interface between Bi(0001) and V-terminated cubic perovskite-type SrVO$_3$(001)
functional: ML-r²SCAN+rVV10
remark: this method failed a lab check
W$_{adh}$ (upper limit 2 × metal surface energy): 0.50 J m⁻²

interface between Au(111) and Si-terminated 312 MAX-type Ti$_3$SiC$_2$(0001)
functional: ML-r²SCAN+rVV10
remark: this method failed a lab check
W$_{adh}$ (upper limit 2 × metal surface energy): 2.44 J m⁻²

interface between K(110) and X1 oxyorthosilicate-type La$_2$SiO$_5$(100)
functional: ML-r²SCAN+rVV10
remark: this method failed a lab check
W$_{adh}$ (upper limit 2 × metal surface energy): 0.268 J m⁻²

Pd(111) on ZnO(10−10) (wurtzite structure)
functional: ML-r²SCAN+rVV10
remark: this method failed a lab check
W$_{adh}$ (upper limit 2 × metal surface energy): 1.75 J m⁻²

Au(111) on Mg2SiO4(100) (olivine structure)
functional: ML-r²SCAN+rVV10
remark: this method failed a lab check
W$_{adh}$ (upper limit 2 × metal surface energy): 0.80 J m⁻²

interface between Bi(0001) and delafossite-type CuAlO$_2$(01$\bar{1}$2)
functional: ML-r²SCAN+rVV10
remark: this method failed a lab check
W$_{adh}$ (upper limit 2 × metal surface energy): 0.429 J m⁻²

interface between Re(0001) and HfO$_2$(110) (polar orthorhombic hafnia type)
functional: ML-r²SCAN+rVV10
remark: this method failed a lab check
W$_{adh}$ (upper limit 2 × metal surface energy): 1.90 J m⁻²

interface between TiAl(101) and lithiophosphate-type Li$_3$PO$_4$(110)
functional: ML-r²SCAN+rVV10
remark: this method failed a lab check
W$_{adh}$ (upper limit 2 × metal surface energy): 0.60 J m⁻²

interface between Cu(001) and ζ-Fe2N-type V$_2$C(110)
functional: ML-r²SCAN+rVV10
remark: this method failed a lab check
W$_{adh}$ (upper limit 2 × metal surface energy): 3.59 J m⁻²

Ru(0001) on BaO(110) (rock salt structure)
functional: ML-r²SCAN+rVV10
remark: this method failed a lab check
W$_{adh}$ (upper limit 2 × metal surface energy): 1.26 J m⁻²

CoAl(110) on Nb2O5(100) (B-type pentoxide structure)
functional: ML-r²SCAN+rVV10
remark: this method failed a lab check
W$_{adh}$ (upper limit 2 × metal surface energy): 1.37 J m⁻²

interface between RuAl(110) and SiC(11$\bar{2}$0) (4H type)
functional: ML-r²SCAN+rVV10
remark: this method failed a lab check
W$_{adh}$ (upper limit 2 × metal surface energy): 3.31 J m⁻²

Fe(110) on NbSi2(0001) (C40 structure)
functional: ML-r²SCAN+rVV10
remark: this method failed a lab check
W$_{adh}$ (upper limit 2 × metal surface energy): 4.53 J m⁻²

Ir(001) on WSi2(110) (molybdenum disilicide structure)
functional: ML-r²SCAN+rVV10
remark: this method failed a lab check
W$_{adh}$ (upper limit 2 × metal surface energy): 5.6 J m⁻²

Ag(001) on SrF2(110) (fluorite structure)
functional: ML-r²SCAN+rVV10
remark: this method failed a lab check
W$_{adh}$ (upper limit 2 × metal surface energy): 0.442 J m⁻²

interface between Zn(0001) and rock salt-type LiF(001)
functional: ML-r²SCAN+rVV10
remark: this method failed a lab check
W$_{adh}$ (upper limit 2 × metal surface energy): 0.297 J m⁻²

interface between Tl(0001) and bixbyite-type Sc$_2$O$_3$(110)
functional: ML-r²SCAN+rVV10
remark: this method failed a lab check
W$_{adh}$ (upper limit 2 × metal surface energy): 0.62 J m⁻²

Tl(0001) on MgF2(110) (rutile structure)
functional: ML-r²SCAN+rVV10
remark: this method failed a lab check
W$_{adh}$ (upper limit 2 × metal surface energy): 0.362 J m⁻²

Nb(110) on La2SiO5(100) (X1 oxyorthosilicate structure)
functional: ML-r²SCAN+rVV10
remark: this method failed a lab check
W$_{adh}$ (upper limit 2 × metal surface energy): 1.44 J m⁻²

Co(0001) on BiOCl(001) (matlockite structure)
functional: ML-r²SCAN+rVV10
remark: this method failed a lab check
W$_{adh}$ (upper limit 2 × metal surface energy): 0.52 J m⁻²

Re(0001) on SrO(110) (rock salt structure)
functional: ML-r²SCAN+rVV10
remark: this method failed a lab check
W$_{adh}$ (upper limit 2 × metal surface energy): 1.47 J m⁻²

interface between Rh(111) and Zr-terminated 211 MAX-type Zr$_2$SnC(0001)
functional: ML-r²SCAN+rVV10
remark: this method failed a lab check
W$_{adh}$ (upper limit 2 × metal surface energy): 5.4 J m⁻²

interface between Sr(001) and scheelite-type LiYF$_4$(112)
functional: ML-r²SCAN+rVV10
remark: this method failed a lab check
W$_{adh}$ (upper limit 2 × metal surface energy): 0.50 J m⁻²

Ni(111) on LaPO4(010) (monazite structure)
functional: ML-r²SCAN+rVV10
remark: this method failed a lab check
W$_{adh}$ (upper limit 2 × metal surface energy): 0.77 J m⁻²

interface between Cr(110) and anti-CdI2-type Ta$_2$C(0001)
functional: ML-r²SCAN+rVV10
remark: this method failed a lab check
W$_{adh}$ (upper limit 2 × metal surface energy): 5.2 J m⁻²

interface between W(110) and rock salt-type NaCl(110)
functional: ML-r²SCAN+rVV10
remark: this method failed a lab check
W$_{adh}$ (upper limit 2 × metal surface energy): 0.66 J m⁻²

Ag(111) on PtSi(011) (MnP structure)
functional: ML-r²SCAN+rVV10
remark: this method failed a lab check
W$_{adh}$ (upper limit 2 × metal surface energy): 2.12 J m⁻²

interface between In(101) and valentinite-type Sb$_2$O$_3$(100)
functional: ML-r²SCAN+rVV10
remark: this method failed a lab check
W$_{adh}$ (upper limit 2 × metal surface energy): 0.309 J m⁻²

Re(0001) on KCl(001) (rock salt structure)
functional: ML-r²SCAN+rVV10
remark: this method failed a lab check
W$_{adh}$ (upper limit 2 × metal surface energy): 0.426 J m⁻²

Re(0001) on CaO(110) (rock salt structure)
functional: ML-r²SCAN+rVV10
remark: this method failed a lab check
W$_{adh}$ (upper limit 2 × metal surface energy): 1.67 J m⁻²

interface between Bi(0001) and B-terminated aluminium diboride-type VB$_2$(0001)
functional: ML-r²SCAN+rVV10
remark: this method failed a lab check
W$_{adh}$ (upper limit 2 × metal surface energy): 0.62 J m⁻²

interface between Na(110) and FeB-type HfSi(210)
functional: ML-r²SCAN+rVV10
remark: this method failed a lab check
W$_{adh}$ (upper limit 2 × metal surface energy): 0.53 J m⁻²